Values estimated by a neural network.

When Ca₁₂Be₁₇Se₂₉ (space group F4̄3m) (T = 300 K) is calculated with ML-r2SCAN meta-GGA, the lattice thermal diffusivity αL is 1.85 mm²/s.
We ran ML-r2SCAN meta-GGA on LaPdSi₃ (space group I4mm) and found that its absorption cross section per particle volume (C_abs/V) for a small sphere immersed in water, 700 to 1350 nm is 4.82 μm²/μm³.